a-(HfO2)0.37(PbO)0.23(TiO2)0.22(ZrO2)0.18
functional: ML-r2SCAN with HSE06's shift
remark: a learned potential made the glass; this method failed a lab check
estimated optical band gap (Tauc): 3.87 eV